Machine-learning estimates, not calculations

surrogate HSE06 gives a nearest-neighbor pair of a V_C vacancy and substitutional K on the C sublattice in 4H-SiC a neutral complex dissociation energy of 4.38 eV.
estimated HSE06 predicts that Na on Hf's site next to interstitial Cu in monoclinic HfO2 has a stabilization energy of the pair in Na_Hf(-3) + Cu_i(+1) → Na_Hf–Cu_i(-2) of 1.4 eV.
estimated HSE06 gives the 1NN complex of interstitial Na with an interstitial H atom in cuprite Cu2O a stabilization energy of the pair in H_i(0) + Na_i(+1) → H_i–Na_i(+1) of 0.11 eV.
ML-predicted HSE06 predicts that one Cu atom in an interstitial position paired with one Cu atom in place of a host Al atom at nearest-neighbour distance in corundum (Al2O3) has a binding energy (positive if they attract) (Cu_Al(0) + Cu_i(+2) → Cu_Al–Cu_i(+2)) of 1.26 eV.